# Approximate values from a learned model for known or invented materials

With ML-r2SCAN+rVV10, we obtain for orthorhombic PtGeSe(010) on rosiaite-type PbSb2O6(10-12) (remark: this method failed a lab check) a work of interfacial separation of 0.65 J m-2. With ML-r2SCAN+rVV10, we obtain for a film of Sr(111) on C-terminated WC(0001) (remark: this method failed a lab check) a work of separation (WoS) of 3.43 J m-2. With an ML model of a dielectric-dependent hybrid + SOC, we obtain for β-Al0.25In0.25Ga1.5O3/β-In0.25Ga1.75O3 on β-Al0.25Ga1.75O3(010) (remark: this method failed a lab check) a band offset VBM(β-Al0.25In0.25Ga1.5O3) − VBM(β-In0.25Ga1.75O3) of 0.05 eV. With ML-r2SCAN+D4, we obtain for the (100) facet of monoclinic YSbSe4 (No. 11) a work function φ of 5.52 eV. Calculations on Pt7Cu on InGaAs2(110) with ML-r²SCAN yield an interfacial energy of -0.08 J m-2. With ML-r2SCAN+rVV10, we obtain for amorphous Bi61B28P11 oxide (remark: a learned potential made the glass) a Young's modulus of 46.8 GPa. With ML-r²SCAN, we obtain for 60.8MgO-17Y2O3-22.2SrO glass (mol%) (remark: a learned potential made the glass) an energy of formation (E_form) of -3.03 eV atom⁻¹. Calculations on the (111) facet of tetragonal Cu2Pd3Co (No. 123) with ML-r²SCAN yield a work function φ of 4.74 eV. With ML-r²SCAN, we obtain for 69.1TiO2-21.2La2O3-9.7SiO2 glass (mol%) (remark: a learned potential made the glass) a predicted band gap including tail states of 3.29 eV. Calculations on rhombohedral UCe3K3S8 (No. 166) with ML-HSE yield a predicted Eg of 2.41 eV. With ML-r2SCAN+rVV10, we obtain for Au(O2)F (C2221) an effective mass (holes) of 2.44 m₀. Calculations on triclinic V3CuO6 (No. 1) with ML-r2SCAN+U and HSE06 yield a static relative permittivity of 20.0. Calculations on Ba2ScSn2AsP8 (P-3m1) with ML-r²SCAN yield a rigidity modulus of 29.7 GPa. With ML-HSE, we obtain for the F self-interstitial in tetragonal CuBaSF (No. 129) (remark: further charges may be stable) a (+/0) donor level above the valence band of 0.16 eV. Calculations on triclinic ordered Sr1.75Ca0.25La2AsPO2 (No. 2) with ML-r²SCAN yield an electron effective mass m* of 0.53 m₀. Calculations on rhombohedral NbCu3Te3Se (No. 160) with ML-r2SCAN+rVV10 yield a bulk elastic modulus of 40.1 GPa.